Machine-learning estimates, not calculations

- L12 CuAu3(110) grown on cubic ZrOS(110): surrogate r2SCAN+rVV10 (remark: this method failed a lab check: work of separation) interfacial work of separation 1.28 J/m2
- P42/mnm IrO2(101) on Fm-3m CoSi2(110): surrogate r2SCAN+rVV10 interfacial work of separation 3.66 J/m2
- fcc Ag(110) grown on cubic TiIr3(110): surrogate r2SCAN+rVV10 interfacial work of separation 2.88 J/m2
- cubic TiC(100) grown on orthorhombic PdP2O6(010): surrogate r2SCAN+rVV10 (remark: this method failed a lab check: work of separation) interfacial work of separation 0.97 J/m2
- fcc Pt(100) grown on rhombohedral RbHoO2(10-11): surrogate r2SCAN+rVV10 (remark: this method failed a lab check: work of separation) interfacial work of separation 0.83 J/m2
- Pm-3m Pd3Sn(100) on P6/mmm YSi2(10-10): surrogate r2SCAN+rVV10 interfacial work of separation 4.71 J/m2
- orthorhombic YCuS2(100) grown on cubic Si(100): surrogate r2SCAN+rVV10 interfacial work of separation 1.22 J/m2
- Pm-3m Ti3AlC(100) on Fm-3m Au(100): surrogate r2SCAN+rVV10 interfacial work of separation 3.88 J/m2
- chalcopyrite AgInTe2(001) grown on cubic KZnF3(100): surrogate r2SCAN+rVV10 interfacial work of separation 0.28 J/m2
- Cmcm ScGe(111) on I41/a CaZnF4(001): surrogate r2SCAN+rVV10 (remark: this method failed a lab check: work of separation) interfacial work of separation 1.16 J/m2
- hexagonal Ru(0001) grown on cubic BAs(111)B: surrogate r2SCAN+rVV10 (remark: this method failed a lab check: work of separation) interfacial work of separation 3.27 J/m2
- tetragonal MnIr(112) grown on hexagonal NiSb(10-10): surrogate r2SCAN+rVV10 interfacial work of separation 2.85 J/m2
- I4/m Nb5Se4(110) on Pm-3m YZn(100): surrogate r2SCAN+rVV10 interfacial work of separation 2.03 J/m2
- Ni(001)/Si3N4(10−10) (β-silicon nitride type) stack: surrogate r2SCAN+rVV10 (remark: this method failed its lab check) interfacial work of separation 3.02 J/m2
- P63/mmc Ti(0001) on Fm-3m BaSe(100): surrogate r2SCAN+rVV10 (remark: this method failed a lab check: work of separation) interfacial work of separation 1.22 J/m2
- Pm-3m PaIr3(100) on Fm-3m GdSb(100): surrogate r2SCAN+rVV10 interfacial work of separation 3.47 J/m2